Surrogate-model predictions

[estimated HSE06] BN [F-43m], Ge migration by the vacancy mechanism, zinc-blende, on B's site, paired with a vacancy of B, charge -2: migration barrier = 3.63 eV
[ML-estimated r²SCAN] orthorhombic YF3 [Pnma], migration of the N_F–V_F pair, 1- charge state: migration barrier = 0.89 eV